Estimates, from a fitted model

Columns: ML-estimated high-frequency dielectric constant; ML-estimated band gap [electron volts]; ML-estimated Debye temperature [K]
K3AsSe4: 4.19 2.10 158
Cd9As3ICl12: 4.25 2.95 172
LiNbSiO5: 3.68 4.42 566
Sb1.7B0.3O3: 4.66 3.23 267
Fe2W3O8: 5.7 1.10 381
FeCe2Se4: 8.8 1.01 232
Mg0.93Fe0.07O: 3.09 4.60 878
Al0.23In0.004Si0.016Ga0.75N [P6_3mc]: 4.82 3.85 664
Al0.1Ga0.9N: 4.97 3.55 638
NiAs2Pb2O8 [P2_1/c]: 4.05 3.25 296
Si0.48Ge0.52: 13.0 1.04 463
Ag3O2Tl: 7.4 1.54 140
N2O3Y4 [Pnnm]: 4.76 2.84 465
SbP: 23.7 0.82 253
Zr0.95Te0.05Br2.87 [P6_3/mcm]: 8.4 0.94 148
Li3Nd2Br9: 3.58 4.73 179
Al0.97In0.03N: 4.24 5.65 904
La2HfMnS6: 7.3 1.46 274
NaNbC0.7Si0.3O5: 3.56 3.77 454
Sr2Co2Sc12O22: 4.16 3.38 611
CoTa1.7Nb0.3F12: 2.24 3.68 241
Sn2Bi2S4Se: 13.5 0.85 196
KEuSe2: 5.8 1.49 195
Pb2CoHf2O7: 5.1 2.61 325